Machine-learning estimates, not calculations

We ran estimated HSE06 on a complex of Ca replacing a Hf atom and a V_Hf vacancy in HfZrO4 (Pc) (an ordered alloy) and found that its complex binding energy for total charge -2 is 0.73 eV.

When the Si_Al substitutional defect directly beside the Mn_i defect in α-Al2O3 is calculated with ML-estimated HSE06, the energy released by the reaction Si_Al(-2) + Mn_i(-1) → Si_Al–Mn_i(-3) is 1.52 eV.

We ran ML-predicted HSE06 on C substituting for La immediately neighbouring the C_La substitutional defect in hexagonal La2O3 and found that its binding energy (attraction positive) for C_La(+1) + C_La(+2) → C_La–C_La(+3) is 1.28 eV.

When a nearest-neighbor pair of interstitial Cr and Be substituting for Ga in wurtzite GaN is calculated with ML-estimated HSE06, the neutral binding energy is 3.8 eV.

We ran ML-estimated HSE06 on the F-on-O substitution directly beside a single Te atom replacing O in wurtzite ZnO (P63mc) and found that its binding energy of the complex formed via F_O(+1) + Te_O(+1) → F_O–Te_O(+2) is -0.13 eV.

We ran ML-estimated HSE06 on a nearest-neighbor pair of a lithium atom at an interstitial site and carbon at an oxygen site in rutile TiO2 (P42/mnm) and found that its binding energy (positive if they attract) (between neutral defects) is 0.95 eV.

We ran surrogate HSE06 on In on Ga's site next to interstitial Cl in zinc-blende GaP and found that its binding energy (positive if they attract) (between neutral defects) is 0.13 eV.

When a complex of Ba at a site normally held by Sn and Si at a site normally held by O at nearest-neighbour separation in α-SnO is calculated with ML-estimated HSE06, the reaction energy gain for Ba_Sn(0) + Si_O(0) + h⁺ → Ba_Sn–Si_O(+1) is 0.55 eV.

We ran ML-estimated HSE06 on Ge on Si's site next to a vacancy of Si in 3C-SiC (F-43m) and found that its binding energy for E_F pinned at the conduction band's bottom is -0.06 eV.

When the O_i defect immediately neighbouring a single Sc atom replacing Al in wurtzite AlN (P63mc) is calculated with ML-estimated HSE06, the fixed-charge binding energy for Sc_Al(0) + O_i(-2) → Sc_Al–O_i(-2) is 0.77 eV.

When W substituting for Be directly beside La occupying one Be site in wurtzite BeO is calculated with ML-estimated HSE06, the binding energy of the neutral pair is 1.89 eV.

We ran surrogate HSE06 on the Mn_Hf-H_i complex in baddeleyite-type HfO2 and found that its fixed-charge binding energy for Mn_Hf(-3) + H_i(+1) → Mn_Hf–H_i(-2) is 1.72 eV.

When a complex of Ti in place of one W atom and a Zn atom occupying a W site in 2H-WS2 (P63/mmc) is calculated with ML-HSE06, the pair binding energy for a Fermi level at the valence band's top is 0.45 eV.

We ran surrogate HSE06 on N in place of one O atom beside Ba in place of one Zr atom in monoclinic ZrO2 and found that its complex binding energy, Ba_Zr(0) + N_O(+3) → Ba_Zr–N_O(+3) is 2.92 eV.

When a potassium atom at an interstitial site beside boron in place of one cerium atom in ceria (CeO2) (Fm-3m) is calculated with ML-estimated HSE06, the binding energy for B_Ce(0) + K_i(+1) → B_Ce–K_i(+1) is 0.97 eV.

When interstitial C beside a Sc atom occupying a C site in diamond is calculated with estimated HSE06, the binding energy associated with Sc_C(0) + C_i(0) → Sc_C–C_i(0) is 3.81 eV.